Read every value below as a machine-learned estimate of what the stated method would give, not as a calculation or measurement. Some random noise has been added.

The E_bind (neutral defects, energy released on pairing) obtained with ML-predicted HSE06 for the (Cu_Ge–C_i) defect complex in zinc-blende Si0.5Ge0.5 (an ordered alloy) is about 2.30 eV.
Going by ML-predicted HSE06, the association energy (energy cost of separating the pair) for neutral pair from neutral constituents for the magnesium–oxygen complex (Mg_Si–Oᵢ) in diamond cubic Si (Fd3̄m, cubic) should be 0.80 eV.
Based on ML-predicted HSE06, the sequential binding energy (energy with which the preformed neutral cluster holds one further neutral interstitial) for an interstitial Li atom bound to the vacancy-centred MgV cluster in diamond-cubic Ge is estimated at 1.5 eV.
Here the neutral-interstitial binding energy for Mo at an interstitial site added to a single Sb4V defect in diamond-cubic Ge (Fd-3m) is given by ML-predicted HSE06 as about 1.8 eV.
For Sn on Ge's site next to Zn on Si's site in zinc-blende SiGe (F-43m, an ordered alloy), the binding energy (positive if they attract) (between neutral defects) at the ML-predicted HSE06 level of theory is -0.1 eV.
With the ML-predicted HSE06 functional, the association energy for neutral defects (isolated defects minus complex) for a nearest-neighbor Li_Ge–Na_Ge pair in germanium works out to 2.13 eV.
In this work, the interstitial detachment energy (cost of moving the added interstitial far from the cluster, all species neutral) for one Ti atom in an interstitial position trapped by a complex of one vacancy and two Be on adjoining lattice sites in diamond cubic silicon (Fd-3m) at the ML-predicted HSE06 level is about 2.57 eV.
For the binding energy E$_{b}$ for neutral pair from neutral constituents (isolated defects minus complex) for Bi$_\text{Si}$-O$_\text{Si}$ in zinc blende SiGe (ordered arrangement of the alloy atoms), the ML-predicted HSE06 value is about 0.7 eV.
Checked the ML-predicted HSE06 pairing energy (energy cost of separating the pair) for neutral pair from neutral constituents for the Ga-Ta pair (Ga_Ge–Ta_i) in diamond-cubic germanium (Fd-3m, no. 227) and got 1.32 eV.
Turning to an interstitial W atom complexed with an interstitial W atom in Ge, the ML-predicted HSE06 binding energy (positive if they attract) (between neutral defects) amounts to about 2.0 eV.
